Read every value below as a machine-learned estimate of what the stated method would give, not as a calculation or measurement. Some random noise has been added.

For N substituting for Ge at the boundary between Ge(110) and a film of Er$_3$Si$_5$ (AlB2 type with ordered vacancies) (remark: an idealized interface), the dopant segregation energy (best interface site relative to the semiconductor interior, negative if the interface is preferred) at the ML-predicted r²SCAN level of theory is about -2.6 eV.
Estimated separation energy per unit area (after relaxation, impurity kept on the side that minimizes the energy) for a layer of Re(0001) on a substrate of rutile-structured TiO$_2$(101) with an amount of H equivalent to 0.87 ML sandwiched between them (remark: this method failed a lab check: a work of adhesion's change between two substrates) (ML-predicted r2SCAN+rVV10): 0.65 J m-2.
The association energy (neutral defects, positive means attraction) for the indium-palladium pair (In_Si–Pd_i) in Si, according to ML-predicted HSE06, is about 1.20 eV.
For cobalt on the silicon site next to an interstitial tungsten atom (Co_Si–W_i) in zinc-blende SiGe (ordered alloy structure), the association energy (energy released on pairing) for neutral defects expected from ML-predicted HSE06 is about 2.36 eV.
If you need the segregation energy (dopant energy at the best interface site minus that inside the semiconductor) for a single Al atom replacing Ge in the interfacial region of PdSi (MnP type)/Ge(111) (remark: an idealized interface), ML-predicted r²SCAN gives -1.18 eV.
Based on ML-predicted HSE06, the E_bind for neutral pair from neutral constituents (positive = bound) for the Cl–Ba complex (ClN–BaGa) in wurtzite GaN is estimated at about 3.19 eV.
For the a-TaYO$_4$/Si(001) interface with a single As atom replacing Si (remark: an idealized interface; a learned potential made the glass), we find the ML-predicted r²SCAN solute segregation energy (energy with the dopant at its preferred interface site less that with it in the semiconductor) to be -0.65 eV.
The binding energy (neutral defects, positive if bound) for Si-site C next to Ge-site Cu in zinc-blende SiGe (F-43m, an ordered alloy), according to ML-predicted HSE06, is about 0.6 eV.
If ML-predicted r²SCAN is used for ScB$_2$(10$\bar{1}$1) coated with W(110), with H at 0.58 monolayer coverage at the boundary (remark: not checked against measurements), the resulting separation energy per unit area (after relaxation, impurity kept on the side that minimizes the energy) is about 1.7 J m-2.
The ML-predicted r²SCAN work of separation (relaxed separated slabs minus the joined interface, per unit area, with the impurity on its preferred side) for Al(111) on Nb-terminated NbB$_2$(0001) with a sheet density of 1.7e14 C atoms per cm² trapped beneath the film (remark: not checked against measurements) is about 3.83 J m-2.
Entry for Te at a site normally held by Ge at the buried interface of Ta (bcc)-covered Ge(110) (remark: an idealized interface): ML-predicted r²SCAN dopant segregation energy (positive if the dopant prefers the semiconductor interior to every interface site) = -2.91 eV.
